Estimates, from a fitted model

Columns: ML-estimated atomic volume [Å³]; ML-estimated formation enthalpy [eV/atom]; ML-estimated modulus of compression [GPa]; ML-estimated total thermal conductivity [W/(m K)]; ML-estimated Debye temperature [K]
CaTeMoO6 | 14.10, -2.12, 59, 1.72, 324
SbMoS3N2F21 | 15.59, -1.79, 9.3, 0.87, 169
Zn2BiAs3O11 | 12.68, -1.53, 87, 1.79, 365
Nd2Ge4WO14 | 13.15, -2.48, 120, 2.33, 393
CsBa2SnSe4Cl | 33.6, -1.70, 22.3, 0.52, 163
Rb3SmSb6Br3Cl21 | 30.6, -1.36, 14.9, 0.413, 149
intermetallic TmGaPd | 18.87, -0.93, 104, 16.8, 231
BaGeCuO3F2 | 13.48, -2.49, 78, 2.47, 352
strontium gallium tin oxide (SrGaSn4O10) | 12.58, -2.15, 153, 2.76, 412
H4V3AgOF3 | 9.74, -1.49, 71, 2.53, 386
ZrCd2H12O6F8 | 9.67, -1.83, 35.3, 1.07, 312
SrVSO5F | 12.82, -2.57, 70, 1.65, 407
ZnScSi3O8(OAg) | 12.33, -2.83, 123, 2.15, 503
Al2BP3O12 (space group P63/m) | 11.92, -2.87, 52, 4.22, 578
PdTeAs | 20.8, -0.36, 92, 16.0, 235
AlH3NF3 | 8.27, -2.16, 40.0, 5.3, 594
Ho2Mg2O5 (space group Pna21) | 11.93, -3.54, 145, 3.18, 497
MnGeC5Cl3O5 | 20.4, -0.90, 12.4, 2.45, 209
Fe3Cu0.19Cd0.81N0.88 (space group Pm-3m) | 11.89, -0.02, 168, 9.4, 394
NaGe6O6N2H5 | 13.46, -1.00, 25.7, 1.91, 296
Na4Ta2VS9 | 21.9, -1.21, 33.1, 0.91, 241
GdSbSe3 | 26.0, -1.15, 48.2, 0.75, 196
CoCu2F6H12O6 | 8.96, -1.40, 36.0, 2.02, 396
CdH8C12Se2N4O2 | 12.40, 0.01, 12.5, 1.95, 223